A machine-learned model estimated all of the following values to approximate the stated functional; they are not calculations or measurements. Some random noise has been added.

The predicted relaxed work of separation (impurity left on the energetically preferred surface) for the interface between Rh (001) and spinel-structured MgGa₂O₄ (001) containing 8.7 atoms of Ti per square nanometre (remark: not checked against measurements), using estimated DFT-r2SCAN, is 3.0 J m-2.
Note that the estimated r2SCAN+rVV10 relaxed film-substrate work of separation for monoclinic tungsten trioxide-structured WO₃ (010) coated with Ni (111), with F at an areal density of 2.7 nm^-2 at the boundary (remark: this method failed a lab check: a work of adhesion's change between two substrates) is about 1.3 J m-2.
For a system consisting of the Sn (100)/Al-terminated 211 MAX-structured V₂AlC (0001) interface after the addition of 8.7e14 atoms/cm² of O (remark: this method has passed no lab check, and failed one on pairs that react), the estimated r2SCAN+rVV10 work of separation (relaxed separated slabs minus the joined interface, per unit area, with the impurity on its preferred side) is 0.6 J m-2.
If estimated r2SCAN+rVV10 is used for an overlayer of Sn (100) on anti-anatase-structured Mo₂N (101) with 1.12 ML of Cl at the buried interface (remark: this method has passed no lab check, and failed one on pairs that react), the resulting relaxed film-substrate work of separation is about 0.80 J m-2.
This section concerns an overlayer of Ti (0001) on Sr-terminated orthorhombic perovskite-structured SrHfO₃ (010) with 3.0e14 S atoms per square centimetre at the buried interface (remark: this method failed a lab check: a work of adhesion's change between two substrates), whose relaxed separation work (lower of the values for leaving the impurity on the film or on the substrate) in estimated r2SCAN+rVV10 is about 1.61 J m-2.
In the case of the Ru (0001)-on-Si₃N₄ (101̄0) (β-silicon nitride type) interface carrying 9.1 atoms/nm² of Cl (remark: not checked against measurements), the relaxed work of separation (impurity left on the energetically preferred surface) from estimated DFT-r2SCAN is about 0.7 J m-2.
With estimated r2SCAN+rVV10, the relaxed separation work (lower of the values for leaving the impurity on the film or on the substrate) for a layer of Cu (111) on a substrate of SrO-terminated cubic perovskite-structured SrTiO₃ (001) with H at 0.60 monolayer coverage sandwiched between them (remark: this method failed a lab check: a work of adhesion's change between two substrates) is 0.9 J m-2.
Here the impurity-modified work of separation for the Sb (0001)/fluorite-structured CoSi₂ (111) junction incorporating Si at 10.0 atoms per nm² (remark: not checked against measurements) is given by estimated DFT-r2SCAN as 0.44 J m-2.
[estimated r2SCAN+rVV10] The relaxed work of separation (cost per unit area of detaching the film, with the impurity on the more favourable face) for Ag (001)/rutile-structured MgF₂ (100) with Al at an areal density of 3.6 nm^-2 between film and substrate (remark: this method failed a lab check: a work of adhesion's change between two substrates) is 0.4 J m-2.
